Surrogate-model predictions

β-Ga2O3 [C2/m], vacancy of O next to interstitial Li by ML-HSE06 -> pair binding energy (isolated defects minus complex) for neutral defects 0.17 eV
monoclinic hafnium oxide [No. 14], pair made of an In atom occupying a Hf lattice site and a Ni interstitial by surrogate HSE06 -> pair binding energy (isolated defects minus complex) for (In$_{\mathrm{Hf}}$–Ni$_{\mathrm{i}}$)$^{•}$ formed from In$_{\mathrm{Hf}}$′ + Ni$_{\mathrm{i}}^{••}$ 0.82 eV
sapphire (alumina), pair made of a C atom occupying an O lattice site and a Sn atom occupying an Al lattice site by estimated HSE06 -> pair binding energy (isolated defects minus complex) for neutral defects 3.95 eV
C [Fd-3m], In on C's site next to Pd on C's site by surrogate HSE06 -> pair binding energy (isolated defects minus complex) for (In$_{\mathrm{C}}$–Pd$_{\mathrm{C}}$)′′ formed from In$_{\mathrm{C}}$′ + Pd$_{\mathrm{C}}$′ 0.22 eV
α-quartz silica, pair made of a P atom occupying an O lattice site and a S atom occupying an O lattice site by ML-HSE06 -> pair binding energy (isolated defects minus complex) for (P$_{\mathrm{O}}$–S$_{\mathrm{O}}$)$^{••}$ formed from P$_{\mathrm{O}}^{•}$ + S$_{\mathrm{O}}^{•}$ 1.25 eV
zinc telluride (ZnTe), pair made of a Ni atom occupying a Zn lattice site and a vacancy on the Te sublattice by ML-estimated HSE06 -> pair binding energy (isolated defects minus complex) for (Ni$_{\mathrm{Zn}}$–V$_{\mathrm{Te}}$)$^{×}$ formed from Ni$_{\mathrm{Zn}}^{×}$ + V$_{\mathrm{Te}}^{×}$ 0.92 eV
cadmium telluride (CdTe), pair made of a F atom occupying a Te lattice site and a H interstitial by surrogate HSE06 -> pair binding energy (isolated defects minus complex) for Fermi energy at the conduction band edge 1.34 eV
silicon (Si), pair made of Se on a lattice site and a F interstitial by ML-estimated HSE06 -> pair binding energy (isolated defects minus complex) for (Se$_{\mathrm{Si}}$–F$_{\mathrm{i}}$)$^{•}$ formed from Se$_{\mathrm{Si}}^{×}$ + F$_{\mathrm{i}}^{•}$ 1.49 eV
zinc-blende ZnS [No. 216], pair made of a W atom occupying a Zn lattice site and a H interstitial by ML-estimated HSE06 -> pair binding energy (isolated defects minus complex) for neutral defects 1.81 eV
gallium arsenide (GaAs), pair made of a La atom occupying a Ga lattice site and a Li interstitial by surrogate HSE06 -> pair binding energy (isolated defects minus complex) for neutral defects 0.16 eV
anatase TiO2 [I41/amd], Te on O's site next to interstitial C by ML-HSE06 -> pair binding energy (isolated defects minus complex) for (Te$_{\mathrm{O}}$–C$_{\mathrm{i}}$)$^{••••••}$ formed from Te$_{\mathrm{O}}^{••}$ + C$_{\mathrm{i}}^{••••}$ -0.55 eV
gallium nitride (GaN), pair made of an In atom occupying a Ga lattice site and a Fe interstitial by surrogate HSE06 -> pair binding energy (isolated defects minus complex) for (In$_{\mathrm{Ga}}$–Fe$_{\mathrm{i}}$)$^{•}$ formed from In$_{\mathrm{Ga}}^{×}$ + Fe$_{\mathrm{i}}^{•}$ 0.02 eV
4H-silicon carbide [No. 186], pair made of a Cl atom occupying a C lattice site and a Sc atom occupying a Si lattice site by ML-predicted HSE06 -> pair binding energy (isolated defects minus complex) for (Cl$_{\mathrm{C}}$–Sc$_{\mathrm{Si}}$)$^{×}$ formed from Cl$_{\mathrm{C}}^{•}$ + Sc$_{\mathrm{Si}}$′ 1.4 eV
2H-molybdenum disulfide, pair made of an Ag atom occupying a Mo lattice site and a Mn interstitial by ML-HSE06 -> pair binding energy (isolated defects minus complex) for (Ag$_{\mathrm{Mo}}$–Mn$_{\mathrm{i}}$)$^{×}$ formed from Ag$_{\mathrm{Mo}}$′ + Mn$_{\mathrm{i}}^{•}$ 2.14 eV
monoclinic ZrO2 [P21/c], C on Zr's site next to interstitial Cu by estimated HSE06 -> pair binding energy (isolated defects minus complex) for neutral defects 2.44 eV
c-indium oxide, pair made of an As atom occupying an O lattice site and a P atom occupying an O lattice site by ML-estimated HSE06 -> pair binding energy (isolated defects minus complex) for (As$_{\mathrm{O}}$–P$_{\mathrm{O}}$)$^{••••••••}$ formed from As$_{\mathrm{O}}^{•••}$ + P$_{\mathrm{O}}^{•••••}$ -2.57 eV
α-quartz GeO2 [P3121], Cl on O's site next to a vacancy of Ge by ML-estimated HSE06 -> pair binding energy (isolated defects minus complex) for neutral defects 5.88 eV
magnesium oxide (MgO), pair made of a Be interstitial and a F interstitial by estimated HSE06 -> pair binding energy (isolated defects minus complex) for (Be$_{\mathrm{i}}$–F$_{\mathrm{i}}$)$^{••}$ formed from Be$_{\mathrm{i}}^{••}$ + F$_{\mathrm{i}}^{×}$ 0.48 eV
aluminum nitride (AlN), pair made of a Mn atom occupying an Al lattice site and a Ni interstitial by surrogate HSE06 -> pair binding energy (isolated defects minus complex) for (Mn$_{\mathrm{Al}}$–Ni$_{\mathrm{i}}$)$^{••}$ formed from Mn$_{\mathrm{Al}}^{•}$ + Ni$_{\mathrm{i}}^{•}$ 0.43 eV
germanium (Ge), pair made of a H interstitial and a K interstitial by ML-predicted HSE06 -> pair binding energy (isolated defects minus complex) for (H$_{\mathrm{i}}$–K$_{\mathrm{i}}$)$^{×}$ formed from H$_{\mathrm{i}}$′ + K$_{\mathrm{i}}^{•}$ 0.82 eV
rhombohedral LaAlO3 [R-3c], B on Al's site next to C on La's site by ML-predicted HSE06 -> pair binding energy (isolated defects minus complex) for neutral defects 0.66 eV
2H-tungsten disulfide, pair made of a Ga atom occupying a W lattice site and a Ge atom occupying a W lattice site by surrogate HSE06 -> pair binding energy (isolated defects minus complex) for Fermi energy at the conduction band edge -1.9 eV
indium phosphide (InP), pair made of a Ti atom occupying an In lattice site and a vacancy on the P sublattice by ML-estimated HSE06 -> pair binding energy (isolated defects minus complex) for neutral defects 0.67 eV
IGZO (InGaZnO$_4$) [No. 10], pair made of an Al atom occupying a Ga lattice site and a Hf atom occupying an In lattice site, an ordered alloy by ML-predicted HSE06 -> pair binding energy (isolated defects minus complex) for (Al$_{\mathrm{Ga}}$–Hf$_{\mathrm{In}}$)$^{•}$ formed from Al$_{\mathrm{Ga}}^{×}$ + Hf$_{\mathrm{In}}^{•}$ 0.06 eV
sinoite (disilicon dinitride oxide), pair made of an As atom occupying a N lattice site and a K interstitial by ML-HSE06 -> pair binding energy (isolated defects minus complex) for neutral defects 0.9 eV
wurtzite beryllium oxide [No. 186], pair made of a Cu atom occupying a Be lattice site and a Se atom occupying an O lattice site by estimated HSE06 -> pair binding energy (isolated defects minus complex) for Fermi energy at the valence band edge 0.6 eV
HfZrO4 [Pc], Ca on Zr's site next to Ga on Hf's site, an ordered alloy by ML-estimated HSE06 -> pair binding energy (isolated defects minus complex) for (Ca$_{\mathrm{Zr}}$–Ga$_{\mathrm{Hf}}$)′ formed from Ca$_{\mathrm{Zr}}^{×}$ + Ga$_{\mathrm{Hf}}$′ 0.85 eV
beta-Si3N4 [P63/m], B on Si's site next to Li on Si's site by ML-predicted HSE06 -> pair binding energy (isolated defects minus complex) for neutral defects 1.09 eV
ceria (CeO$_2$) [No. 225], pair made of a Ge atom occupying a Ce lattice site and a N interstitial by ML-estimated HSE06 -> pair binding energy (isolated defects minus complex) for (Ge$_{\mathrm{Ce}}$–N$_{\mathrm{i}}$)$^{••}$ formed from Ge$_{\mathrm{Ce}}^{×}$ + N$_{\mathrm{i}}^{••}$ 1.16 eV
ZrSiO4 [I41/amd], Ti on Zr's site next to interstitial F by estimated HSE06 -> pair binding energy (isolated defects minus complex) for (Ti$_{\mathrm{Zr}}$–F$_{\mathrm{i}}$)′′ formed from Ti$_{\mathrm{Zr}}$′ + F$_{\mathrm{i}}$′ -0.21 eV
fluorite calcium fluoride, pair made of a Mg atom occupying a Ca lattice site and an Y atom occupying a Ca lattice site by ML-HSE06 -> pair binding energy (isolated defects minus complex) for (Mg$_{\mathrm{Ca}}$–Y$_{\mathrm{Ca}}$)$^{×}$ formed from Mg$_{\mathrm{Ca}}^{×}$ + Y$_{\mathrm{Ca}}^{×}$ 0.39 eV
CuAu-type In$_{0.5}$Ga$_{0.5}$As, pair made of a Mg atom occupying an In lattice site and a Ta atom occupying an In lattice site, an ordered alloy by ML-estimated HSE06 -> pair binding energy (isolated defects minus complex) for (Mg$_{\mathrm{In}}$–Ta$_{\mathrm{In}}$)$^{×}$ formed from Mg$_{\mathrm{In}}$′ + Ta$_{\mathrm{In}}^{•}$ 0.28 eV